# A fitted model's guesses for possibly hypothetical materials (not simulated directly)

| compound | method | remark | Ec(LaGaO₃) - Ec(NaTaO₃) [eV] |
|---|---|---|---|
| NaTaO₃/LaGaO₃ interface, (001) orientation, at the in-plane lattice constant of NaTa₀.₂₅Nb₀.₇₅O₃ | an ML model of a dielectric-dependent hybrid+SOC | this method failed a lab check | 1.6 |